Machine-learning estimates, not calculations

SiC (P63mc), K migration by the vacancy mechanism, 4H, on Si's site, paired with a vacancy of Si, charge -2 / ML-predicted r2SCAN / long-range migration barrier 3.71 eV